ML estimates for materials that may not exist (not simulated directly):

## Lu3ZrN4(131) surface (Cmmm, No. 65)
an ML model of the study of adsorption in HSE06 (starting from r2SCAN's structures) results
HSE06-calculated oxygen adsorption energy ΔE_O: -0.17 eV

## CaCO3·H2O(100) surface (Cmcm, No. 63)
an ML model of the study of adsorption in HSE06 (starting from r2SCAN+rVV10's structures) results
CO adsorption energy (HSE06): -0.04 eV

## CdSb2Se4(11-2) surface (C2/m, No. 12)
an ML model of the study of adsorption in HSE06 (starting from r2SCAN+rVV10's structures) results
HSE06-calculated sulfur adsorption energy ΔE_S: 0.75 eV

## filled skutterudite YbFe4Sb12(110) surface
ML-RPBE results
adsorption energy of CO calculated with the RPBE functional: -1.40 eV

## TiPt (Cmcm), (010) surface
ML-RPBE results
energy of carbon adsorption with the revised Perdew–Burke–Ernzerhof (RPBE) functional: 2.35 eV

## Ti2GaN MAX phase(11-20) surface
ML-RPBE results
adsorption energy of CO calculated with the RPBE functional: -1.64 eV

## Mg2HfN2(10-10) surface (P6_3mc, No. 186)
ML-RPBE results
adsorption energy of OH calculated with the RPBE functional: -2.18 eV

## Ac3Zn2Si4 (C2/m), (001) surface
ML-RPBE results
energy of hydrogen adsorption with the revised Perdew–Burke–Ernzerhof (RPBE) functional: -0.37 eV

## Y3In2Te6 (R-3m), (10-14) surface
ML-r²SCAN results
ΔE_S* (r2SCAN): -0.72 eV

## NiTa2S6(001) surface (P-1, No. 2)
ML-RPBE results
energy of chlorine adsorption with the revised Perdew–Burke–Ernzerhof (RPBE) functional: 0.76 eV

## EuH2(102) surface (I4/mmm, No. 139)
an ML model of the study of adsorption in HSE06+D4 (starting from r2SCAN's structures) results
adsorption energy E_ads of OH calculated using HSE06 with the D4 dispersion correction: -1.13 eV

## Sc2MoC3(100) surface (Pnma, No. 62)
ML-RPBE results
energy of carbon adsorption with the revised Perdew–Burke–Ernzerhof (RPBE) functional: 2.11 eV